Formula  Functional  Remark  Ideal work of separation [J m-2]
Fe(110) on Ta-ended TaN(10−12) (tungsten carbide structure)  ML-r²SCAN+rVV10  this method failed a lab check  4.27
Au(111) on MoSi-ended Mo3Si(001) (A15 structure)  ML-r²SCAN+rVV10  this method failed a lab check  2.98
K(110) on CaZrO3(001) (orthorhombic perovskite type)  ML-r²SCAN+rVV10  this method failed a lab check  0.41
Cu3Au(111) on CoSi(001) (FeSi type)  ML-r²SCAN+rVV10  this method failed a lab check  2.92
Cu3Au(111) on CaSnO3(001) (orthorhombic perovskite type)  ML-r²SCAN+rVV10  this method failed a lab check  1.33
Re(0001) on B-ended VB2(0001) (aluminium diboride structure)  ML-r²SCAN+rVV10  this method failed a lab check  5.10
Os(0001) on ZrO2(110) (polar orthorhombic hafnia structure)  ML-r²SCAN+rVV10  this method failed a lab check  1.90
Sn(100) on Ni2Si(100) (Co2Si type)  ML-r²SCAN+rVV10  this method failed a lab check  2.13
Tl(0001) on WO3(−101) (monoclinic tungsten trioxide type)  ML-r²SCAN+rVV10  this method failed a lab check  0.63
Al(001) on Ga-ended Ti2GaC(0001) (211 MAX type)  ML-r²SCAN+rVV10  this method failed a lab check  2.24
Ni(111) on TaN-ended Ta2N(11−21) (ε-Fe2N type)  ML-r²SCAN+rVV10  this method failed a lab check  4.44
TiN(001) on Li2O(110) (antifluorite type)  ML-r²SCAN+rVV10  this method failed a lab check  1.05
AgMg(110) on Al-ended Ti2AlN(0001) (211 MAX type)  ML-r²SCAN+rVV10  this method failed a lab check  2.16
Co(0001) on SiO2(111) (α-cristobalite structure)  ML-r²SCAN+rVV10  this method failed a lab check  0.83
Bi(0001) on YAlO3(001) (orthorhombic perovskite type)  ML-r²SCAN+rVV10  this method failed a lab check  0.40
Cr(110) on OsO2(110) (rutile structure)  ML-r²SCAN+rVV10  this method failed a lab check  3.90